Within ML-r²SCAN, RuMg2Sc in P4mm is found to have a bulk elastic modulus of 66 GPa.

Within ML-r²SCAN, a neutral vacant Ni site in Pd2NiIn3Ca4 in P4/mmm (at the Ni-rich extreme) is found to have a defect formation enthalpy ΔHf of 0.29 eV.

Li4Hf2Zr3TiC6 in R-3m was studied in ML-r²SCAN, where its resistivity ρ at 300 K equals 23.7 μΩ-cm.

Within ML-r2SCAN+rVV10 with HSE06 band edges, monolayer PbI2 on CoSi2(111) (remark: this method failed a lab check) is found to have a Schottky barrier Φn of 0.74 eV.

NaTl3Sn4Te2O12 in P21 was studied in ML-r²SCAN, where its hole effective mass mh* equals 2.95 m0.

Within ML-r²SCAN, AlSr3N3 in Fmm2 is found to have a G of 35.7 GPa.

Sn at an interstitial site in ordered In1.5Al0.5O3 in R-3 was studied in an ML model of the study of a defect (r2SCAN, against HSE06's band edges) (remark: further charges may be stable), where its formation energy of the defect with the Fermi level at mid-gap, under growth conditions that favour it equals 1.60 eV.

A (001) slab of Ta4K3N8 in P-4 was studied in ML-r²SCAN, where its γ_surf equals 0.99 J/m².

Within ML-r²SCAN, a TiZr/amorphous HfSiO4 stack, interfacial oxygen 2 nm⁻² (remark: a learned potential made the glass) is found to have a rigid work of separation of 2.83 J/m².

A (10-10) slab of Mo5Si3B in P63/mcm was studied in ML-r²SCAN, where its electron work function equals 4.80 eV.

Within ML-r2SCAN with HSE06 band edges, Fe on Ta's site in SrGaTaO5 in C2/c (in the growth that favours it most) (remark: further charges may be stable) is found to have a formation energy with the Fermi level at midgap of 1.15 eV.

Within ML-r²SCAN, La3Y6V5Se2S14 in Cmcm is found to have a G of 47.6 GPa.

Zr/Ir site exchange in IrZr4 in P-421c (charge: 0) was studied in ML-r²SCAN, where its ΔE for site exchange of a nearby atom pair equals 1.93 eV.

Within ML-r2SCAN+rVV10, amorphous Si–Al–O–N (39.8 at.% Si, 1.7 at.% Al, 11.7 at.% O and 46.9 at.% N) (remark: a learned potential made the glass) is found to have a ΔE_form of -1.39 eV/atom.

a film of rock-salt NdSb(100) on cubic BeSe(100) was studied in ML-r2SCAN+rVV10 with HSE06 band edges (remark: this method failed a lab check; 4f levels left out), where its Schottky barrier Φn equals 1.89 eV.

amorphous Be0.9Y0.1O1.05 on GaN was studied in ML-r2SCAN with hybrid band edges (remark: a learned potential made the glass; this method failed a lab check), where its CBO (Be0.9Y0.1O1.05 − GaN) equals 2.71 eV.

Within ML-r²SCAN, Hf9Mg9Sb2PN15 in P4/mmm is found to have a G of 106 GPa.

Within ML-r²SCAN, TiLaK2SbS6 in C2/m is found to have a hole effective mass mh* of 0.82 m0.

Sn8Be7VSb16 in P1 was studied in ML-r2SCANh, where its high-frequency dielectric constant equals 14.0.

Within ML-r²SCAN, ZrCoP glass (atomic ratio Zr:Co:P = 46:42:12) (remark: a learned potential made the glass; the modulus is about 15% above a fully relaxed glass's) is found to have a tensile modulus of 114 GPa.

amorphous W57Ta43 was studied in ML-r²SCAN (remark: a learned potential made the glass), where its material density equals 16.56 g/cm³.

Within ML-DD-RSH-CAM, a Sm substitutional on Sr in Sn3SrS4 in Pm (remark: further charges may be stable; 4f levels left out) is found to have a trap level Et − Ev (-/0) of 1.25 eV.

A neutral Sr vacancy in SrPd2As5 in Immm (Sr-rich) was studied in ML-r²SCAN, where its defect formation enthalpy ΔHf equals 3.55 eV.

Within ML-r2SCAN+rVV10, amorphous CaSe (atomic ratio Ca:Se = 22:78) (remark: a learned potential made the glass) is found to have a ΔE_form of -0.52 eV/atom.

A (100) slab of Ti2ZrAs3 in Immm was studied in ML-r²SCAN, where its γ_surf equals 0.87 J/m².

amorphous Ge30Sb16S54 was studied in an ML model of a learned potential, where its mass density ρm equals 3.63 g/cm³.

SnIn2ZnP4 in Pmn21 was studied in ML-r2SCAN+rVV10, where its formation energy per atom equals -0.31 eV/atom.

GaN with an amorphous Ge3N4 overlayer was studied in ML-r2SCAN with hybrid band edges (remark: a learned potential made the glass; this method failed a lab check), where its CBO (Ge3N4 − GaN) equals 0.43 eV.

ZrGe2Pb3I8O29 in P4/nmm was studied in ML-r2SCAN+rVV10, where its me* equals 1.20 m0.

Within ML-HSE06 with spin–orbit coupling, the Si1−xGex (x = 0.40625)/AlAs heterojunction, (110) orientation, at the in-plane lattice constant of Ge (remark: this method failed a lab check) is found to have a VBO (Si0.59375Ge0.40625 − AlAs) of 0.80 eV.

Within ML-r2SCAN with HSE06 band edges, a vacant Ge site in YCsGeS4 in P21 (remark: further charges may be stable) is found to have a trap level Et − Ev (-/0) of 2.20 eV.

BiRhAlIr3 in R-3m was studied in ML-r2SCAN+D4, where its estimated bandgap energy equals 0.00 eV.